Machine-learning estimates, not calculations

With ML-estimated HSE06, we obtain for the nearest-neighbour pair of the Nb_Mo substitutional defect and a single Ti atom replacing Mo in bulk 2H-MoS2 a pair binding energy (Nb_Mo(-1) + Ti_Mo(-1) → Nb_Mo–Ti_Mo(-2)) of -0.49 eV.